Values estimated by a neural network for possibly hypothetical materials

Ti₁₁N₁₅ (space group P1̄, No. 2) by ML-DFT-r2SCAN → Young modulus 318 GPa
Ir3Mg4 (space group Immm) by ML-DFT-r2SCAN → Young modulus 160 GPa